Predictions of a model fitted to DFT for real and hypothetical materials:

With ML-HSE06, we obtain for the (103) surface of Co3As4RhO16 (I-42d) (from the bulk band edges) an ionization energy of 8.21 eV.

Calculations on the (001) surface of Tl2MoO6 (I41/a) (from the bulk band edges) with ML-r2SCAN yield an ionization energy of 7.60 eV.

Calculations on the (0001) facet of (SF₆)(F₂) (R3̄, #148) (from the bulk band edges) with ML-r²SCAN+rVV10 yield an ionization energy of 9.67 eV.

Calculations on the (010) facet of Lu₂Te₃ (Pnma, #62) (from the bulk band edges) with ML-HSE06 yield an ionization energy of 5.05 eV.